We used a machine-learned model to estimate what the named method would give for every value below; these are not calculations or measurements. Some random noise has been added.

Going by ML-HSE06, the neutral-state binding energy for Pd at an interstitial site and interstitial Cr on neighbouring sites in β-Ga2O3 should be 1.19 eV.
In the case of the Br-on-O substitution immediately neighbouring Bi occupying one Ti site in anatase TiO2, the neutral-pair binding energy from ML-HSE06 is 1.1 eV.
If ML-HSE06 is used for F substituting for As directly beside interstitial Cl in BAs, the resulting neutral-pair binding energy (positive when the pair is more stable than its separate neutral parts) is about 5.4 eV.
For the defect-pair binding energy of a defect pair in Sc2O3 (Ia-3) with B on the Sc sublattice next to an extra Zn atom between lattice sites (remark: all defects neutral), ML-HSE06 yields about 2.6 eV.
ML-HSE06 neutral-pair binding energy (positive when the pair is more stable than its separate neutral parts) for the 1NN complex of a vacancy on the Se sublattice with the Bi-on-Se substitution in monolayer WSe2: 0.8 eV.
In this work, the complex binding energy (sum of the two neutral formation energies minus that of the neutral pair) for the first-neighbour pair formed by H substituting for Te and the Se-on-Te substitution in zinc-blende CdTe at the ML-HSE06 level is 0.1 eV.
The ML-HSE06 data give the pair stabilization energy (energy saved by combining two neutral defects into a neutral complex) for the nearest-neighbour pair of an extra W atom between lattice sites and one Na atom in place of a host La atom in hexagonal La2O3 as 5.90 eV.
Evaluating the binding energy (cost of moving the two defects far apart, all species neutral) for ZnS containing one Zn atom in an interstitial position and substitutional Fe on the Zn site as nearest neighbours with ML-HSE06 gives 1.5 eV.
